Machine-learning estimates, not calculations

crystal; space group; system; theory; remark; result
tetragonal stannous oxide; -; Ti hopping between interstitial positions, q = +3; ML-predicted r²SCAN; -; migration barrier 0.98 eV
quartz (silicon dioxide); P3_221; Si-site Ag complexed with Si-site P; ML-HSE; -; complex binding energy for Ag_Si′′′ + P_Si^• -> (Ag_Si–P_Si)′′ (positive if bound) 3.12 eV
wurtzite gallium(III) nitride; -; Ga-site Mg complexed with a Cl interstitial defect; ML-HSE; shallow levels aren't counted; charge-state transition level (0/-) under the CBM 0.32 eV
3C-carborundum; -; Ca hopping between interstitial positions, q = +2; ML-estimated r²SCAN; -; migration barrier 2.25 eV